Surrogate-model predictions

estimated DFT-HSE06 run on HfO2 in Pca21, In on Hf's site next to Sr on Hf's site finished: complex binding energy (neutral pair from neutral constituents, energy released on pairing) = 0.68 eV